Estimated by a model fitted to DFT

Q: What does ML-estimated r2SCAN+rVV10 give for MoP (10-11) deposited on KBr (110) (remark: this method failed a lab check: work of separation)?
A: The interfacial work of separation is 0.53 J/m2.

Task: estimate the ML-estimated r2SCAN+rVV10 result for Pm-3n Mo3Si(110) on Pm-3m YZn(100).
Answer: interfacial work of separation 4 J/m2

Q: What does ML-estimated r2SCAN+rVV10 give for P63/mmc TiSe(10-10) on P6/mmm HfB2(10-11)?
A: The interfacial work of separation is 2 J/m2.

Task: estimate the ML-estimated r2SCAN+rVV10 result for LaYO3 (110) deposited on CaCrO4 (110).
Answer: interfacial work of separation 1.26 J/m2